Estimated by a model fitted to DFT

crystal; space group; system; theory; result
GaP; F-43m; N_P-V_P pair [-1], zinc-blende; surrogate r2SCAN; migration barrier 2.67 eV
ZrO2; P42/nmc; Co migration by the interstitial mechanism, tetragonal, charge +1; estimated r2SCAN; migration barrier 2.04 eV
SnO2; -; interstitial Fe atoms, q = +2, rutile; ML-predicted r2SCAN; migration barrier 0.58 eV
Si; -; Br_i in charge state -1, diamond-cubic; ML-r2SCAN; migration energy 1.14 eV
SiC; F-43m; Cl_C with a neighbouring V_C carrying total charge 0, 3C; ML-r2SCAN; rate-limiting migration barrier 3.82 eV
CdTe; F-43m; interstitial Sb atoms [+1], zinc-blende; ML-r2SCAN; diffusion barrier 0.55 eV
anatase TiO2; -; interstitial W, q = +2; ML-estimated HSE06; migration energy 1.83 eV
SnO; P4/nmm; migration of interstitial Mn, tetragonal, charge +2; ML-r2SCAN; migration barrier 0.53 eV
GeO2; P42/mnm; migration of interstitial platinum, rutile, charge +2; ML-estimated r2SCAN; migration barrier 1.13 eV
GaN; P63mc; interstitial W atoms with charge 0, wurtzite; ML-predicted r2SCAN; rate-limiting migration barrier 1.7 eV
Al2O3; C2/m; interstitial Cr atom, q = +1, θ-phase; surrogate r2SCAN; migration energy 0.4 eV
YOF; -; Nb interstitial carrying total charge +5, rhombohedral; estimated r2SCAN; long-range migration barrier 2.34 eV
BeO; P63mc; Cl_O with a neighbouring V_O, q = +3, wurtzite; ML-estimated HSE06; migration energy 2.75 eV
ZnTe; -; F_Te + V_Te complex with charge +2, zinc-blende; ML-estimated r2SCAN; energy barrier for diffusion (excluding formation) 1.76 eV
YF3; Pnma; Ge interstitial, q = 0, orthorhombic; surrogate r2SCAN; long-range migration barrier 0.69 eV
Sc2O3; -; Ta on interstitial sites in the +5 charge state, bixbyite; ML-estimated r2SCAN; kinetic barrier to long-range diffusion 2.57 eV